# Surrogate-model predictions (not simulated directly)

BaMnGe (space group P4/nmm) was studied in ML-r2SCAN+rVV10, where its B/G equals 1.41.
Within ML-r2SCAN+rVV10, Na2CaUS4 (space group I-4m2) is found to have a B/G of 1.63.
Y3MgAl8 (space group R3m) was studied in ML-r2SCAN meta-GGA, where its B/G equals 1.62.
Within ML-r2SCAN meta-GGA, Sr3CrFeWS2O7 (space group P-1) is found to have a B/G of 1.88.
Cu2CdNiTe2S2 (space group Fmm2) was studied in ML-r2SCAN+rVV10, where its B/G equals 4.36.
Within ML-r2SCAN meta-GGA, ZrPdPtIn (space group P4/mmm, #123) is found to have a B/G of 4.76.
Within ML-r2SCAN meta-GGA, BaCu(CO3)Cl2 (space group P6_3/m, #176) is found to have a B/G of 1.93.
Pt3Ir (space group P6_3cm, #185) was studied in ML-r2SCAN meta-GGA, where its B/G equals 3.89.
Within ML-r2SCAN meta-GGA, YScPdAg (space group P4mm, #99) is found to have a B/G of 3.15.
Within ML-r2SCAN meta-GGA, BaTa4Te8 (space group P6_3/mmc, #194) is found to have a B/G of 1.72.
Y12MgZn3O4 (space group C2/m) was studied in ML-r2SCAN meta-GGA, where its B/G equals 1.69.
Within ML-r2SCAN+U, TaMn2Tl2Ni3O12 (space group P1, #1) is found to have a B/G of 2.15.